Surrogate-model predictions for materials that may not exist

rhombohedral Co2La5B6 [R-3m] | ML-r²SCAN | elastic shear modulus: 49 GPa
monoclinic ScY2Rb3S6 [C2/m] | ML-r²SCAN | elastic shear modulus: 29.9 GPa